Estimates, from a fitted model

For each compound: ML-estimated T_m [K]; ML-estimated enthalpy of formation [eV/atom]
EuF$_{17}$V$_3$ | 540 -3.04
Br4Hf | 685 -1.58
PCl5 | 252 -0.75
lanthanum digermanide | 1536 -0.71
IIn$_2$PdTe$_3$ | 911 -0.42
Cu$_5$Pd$_2$ | 1284 -0.10
Be$_{0.5}$Zn$_{0.5}$Se | 1629 -0.90
As$_4$C$_9$La | 1003 0.32